Estimates, from a fitted model

Columns: ML-estimated transverse sound speed [km/s]; ML-estimated bulk modulus [GPa]; ML-estimated enthalpy of formation [eV/atom]; ML-estimated hardness [GPa]
BiCo$_2$V | 2.1 150 0.00 4.37
Tl$_{2.95}$Ag$_{0.05}$SbSe$_4$ | 1.1 21.4 -0.29 0.59
NaI$_7$Pb$_3$ | 1.1 15.2 -0.73 0.468
Ag$_2$EuCaAs$_2$ | 2.2 56 -0.84 2.52
B2Mn5P0.52Si0.48 | 4.1 167 -0.42 12.6
Cd0.2Mg0.8Br3.1 | 1.5 14.6 -1.29 0.76
TiRhSb | 2.7 139 -0.88 6.4
LuVB4 | 5.3 222 -0.79 23.4
Co$_2$TiZnSb$_2$ | 2.7 115 -0.39 6.1
F (elemental fluorine) | 1.4 4.01 -0.22 0.52
Ge$_{0.55}$Bi$_{0.45}$Te | 1.7 38.2 -0.23 0.75
Ca$_{2.99}$Mg$_{0.01}$Fe$_{1.9}$Al$_{0.1}$Si$_3$O$_{12}$ | 4.8 156 -3.00 13.0
ZnGeSb$_2$ (#122) | 2.3 57 -0.08 4.01
ZrPPt | 2.5 189 -1.24 7.1
VRe$_{0.58}$Ni$_{0.42}$ | 2.9 256 -0.20 7.8
Cu$_2$Ga$_{0.4}$O$_{0.6}$Se$_3$ | 1.9 62 -0.33 2.51
Ca$_{2.99}$Mg$_{0.01}$Fe$_{1.98}$Al$_{0.02}$Si$_3$O$_{12}$ (#230) | 4.8 155 -2.99 13.3
Rb$_4$GeI$_6$ | 1.2 10.5 -1.30 0.495
Sr(HO)2 | 2.5 31.8 -2.01 2.54
Ba$_{0.92}$Ni$_4$Sb$_{3.17}$Sn$_{8.83}$ | 2.3 83 -0.33 4.50
HfNbGe | 2.7 152 -0.70 7.5
GeRhAu$_3$ | 1.4 156 -0.08 2.61
Nb2CuO | 3.1 187 -1.00 6.7
Ge$_{0.82}$Bi$_{0.18}$ | 2.0 57 0.04 2.94